| Crystal | Symmetry | Functional | Hole effective mass [m0] |
|---|---|---|---|
| SbCrSiO$_6$ | P4$_2$nm | ML-r²SCAN | 8.1 |
| MnO$_5$As | C2/c | ML-r2SCAN+U | 3.3 |
| Sn$_2$Y$_3$Cl$_3$O$_6$F$_2$ | C2/m | ML-r²SCAN | 2.83 |
| NaErMo2O8 | P3121 | ML-r²SCAN | 5.8 |